Estimated by a model fitted to DFT

C (Fd-3m), Mg in place of one C atom paired with interstitial Co; ML-HSE06; binding energy of the -1 complex: 3.72 eV
4H-SiC, interstitial Li directly beside substitutional C on the Si site; estimated HSE06; binding energy with pair and constituents neutral: 0.66 eV
α-BeO, pair made of interstitial vanadium and interstitial Na; ML-estimated hybrid DFT (HSE06); association energy (n-type limit, EF = Ec, energy released on pairing): 0.92 eV
β-Si3N4, Ba_Si-Ti_Si complex; ML-predicted HSE06; energy lowering upon pairing, Ba_Si(-2) + Ti_Si(0) → Ba_Si–Ti_Si(-2): 0.49 eV
wurtzite ZnO, substitutional La on the Zn site next to one Na atom in place of a host Zn atom; ML-predicted HSE06; complex binding energy, La_Zn(+1) + Na_Zn(-1) → La_Zn–Na_Zn(0): 0.49 eV
CdTe (F-43m), vanadium migration by the interstitial mechanism, zinc-blende, charge +3; ML-predicted HSE06; migration barrier: 1.11 eV
anatase TiO2 (I41/amd), complex of a C_O substitution and Si in place of one Ti atom; ML-predicted HSE06 (remark: shallow levels aren't counted); +6/+4 level below the conduction band minimum: 1.3 eV
wurtzite GaN (P63mc), Ga_i interstitial beside O replacing a N atom; ML-predicted HSE06 (remark: shallow levels aren't counted); +2/+1 ionization level above the VBM: 2.5 eV
diamond cubic Si (Fd-3m), nearest-neighbor pair of interstitial Cr and As at a Si site; estimated HSE06; binding energy (positive if they attract) (between neutral defects): 0.16 eV
monoclinic ZrO2, complex of Ga substituting for Zr and I on the O site; ML-predicted HSE06 (remark: shallow levels aren't counted); (+4/+2) level measured from the valence band maximum: 0.64 eV
wurtzite AlN, vacancy on the Al sublattice paired with Mn at a site normally held by Al at nearest-neighbour distance; ML-predicted HSE06; binding energy with the Fermi level at the valence band's top: -0.33 eV
ZrSiO4 (I41/amd), Zn_int [0], zircon-type; surrogate r2SCAN; migration barrier: 0.33 eV
zinc-blende SiGe, In_Si-Pd_Ge pair, an ordered alloy; ML-predicted HSE06; reaction energy gain for In_Si(-1) + Pd_Ge(0) → In_Si–Pd_Ge(-1): 0.44 eV
rock-salt MgO, complex of Li on the Mg site and a Mn atom occupying a Mg site; ML-estimated HSE06 (remark: shallow levels aren't counted); energy of the +1/0 transition above the valence band top: 1.92 eV
ZnSe (F-43m), vacancy-mediated Be diffusion, zinc-blende, on Zn's site, paired with a vacancy of Zn, charge -2; ML-estimated HSE06; migration energy: 1.47 eV
α-Al2O3 (R-3c), nearest-neighbour pair of a single F interstitial and one Cl atom in place of a host O atom; ML-HSE06; binding energy, neutral complex from neutral partners: 7.3 eV
α-quartz GeO2 (P3121), Na on Ge's site next to Y on Ge's site; estimated HSE06 (remark: shallow levels aren't counted); -1/-2 transition level relative to the CBM (downward): 2.53 eV
beta-Ga2O3 (C2/m), vacancy of Ga next to interstitial Li; surrogate HSE06 (remark: shallow levels aren't counted); ε(0/-1) − E_V: 1.33 eV
hafnon, HfSiO4, Al_Si substitution next to C on the O site; surrogate HSE06; binding energy for Al_Si(-1) + C_O(+1) → Al_Si–C_O(0): 0.8 eV
low quartz (SiO2), complex of an extra, interstitial H atom and a K atom at an interstitial site; ML-estimated HSE06; binding energy in the neutral charge state: 4.64 eV
2H-MoS2 (P63/mmc), S vacancy beside an Y_Mo substitution; estimated HSE06 (remark: shallow levels aren't counted); ε(-1/-2) above the valence band maximum: 0.52 eV
CuAu-I ordered InGaAs2 (P-4m2), aluminum on the gallium site paired with a rhenium atom occupying an indium site, an ordered alloy; ML-predicted HSE06; charge-neutral pair binding energy: 0.02 eV
monoclinic HfO2, first-neighbour pair formed by the Mn_Hf substitutional defect and Sr occupying one Hf site; ML-HSE06 (remark: shallow levels aren't counted); E_C − ε(-2/-3): 3.33 eV
diamond-cubic Ge (Fd-3m), Ag on Ge's site next to Sb on Ge's site; ML-estimated HSE06; binding energy (positive if they attract) (Ag_Ge(-2) + Sb_Ge(+1) → Ag_Ge–Sb_Ge(-1)): 0.81 eV
zinc-blende InP, mobile interstitial Cu, q = +2; ML-HSE06; activation energy for migration: 0.74 eV
InGaZnO4 (P2/m), one Lu atom in place of a host Ga atom immediately neighbouring I at a site normally held by O, an ordered alloy; surrogate HSE06; binding energy of the neutral pair: 0.2 eV
BN (F-43m), Ga_B substitutional defect directly beside one Cu atom in an interstitial position; ML-HSE06 (remark: shallow levels aren't counted); transition level above valence band (0/-1): 4.78 eV
antiferrodistortive SrTiO3, complex of strontium in place of one oxygen atom and an extra, interstitial nickel atom; surrogate HSE06; defect-pair binding energy for Sr_O(+6) + Ni_i(+2) → Sr_O–Ni_i(+8): -0.33 eV
bixbyite In2O3, nearest-neighbour pair of the Al-on-In substitution and a single Cu atom replacing In; ML-estimated HSE06 (remark: shallow levels aren't counted); 0/-1 ionization level above the VBM: 1.36 eV
AlAs, Pd interstitial with charge 0, zinc-blende; ML-predicted HSE06; kinetic barrier to long-range diffusion: 0.37 eV
CaF2 (Fm-3m), B substituting for Ca paired with one Si atom in place of a host Ca atom at nearest-neighbour distance; estimated HSE06; binding energy with pair and constituents neutral: 2.1 eV